Estimates for ideal, clean interfaces

compound	functional	remark	work of separation W_sep [J/m²]
Co2MnSi(110) [Fm-3m]/V2MoO8(010) [Cmm2] junction	estimated r2SCAN+rVV10	this method failed a lab check: work of separation	2.04
NbTe2(20-1) [C2/m]/BaMg2P2(0001) [P-3m1] junction	estimated r2SCAN+rVV10	this method failed a lab check: work of separation	0.56
YB2(10-11) [P6/mmm]/Ar(100) [Fm-3m] junction	estimated r2SCAN+rVV10	this method failed a lab check: work of separation	0.22
ZrS(001) [P4/nmm]/Ga2O3(0001) [R-3c] junction	estimated r2SCAN+rVV10	this method failed a lab check: work of separation	0.65
Im-3m Na(100) on Fm-3m Ag(110)	estimated r2SCAN+rVV10	-	1.28
Al(100) [Fm-3m]/TiSi2(001) [Cmcm] junction	estimated r2SCAN+rVV10	-	2.36
Pm-3m LaZn(110) on Fm-3m SrS(100)	estimated r2SCAN+rVV10	this method failed a lab check: work of separation	0.83
Pd(111) on top of valentinite-type Sb2O3(100)	estimated r2SCAN+rVV10	this method failed a lab check: a work of adhesion's change between two substrates	0.89